ML estimates for known or invented materials (not calculations)

ML-PBEsol predicts that the (01-18) facet of TaN (tantalum mononitride) in R-3m has a WF of 3.63 eV.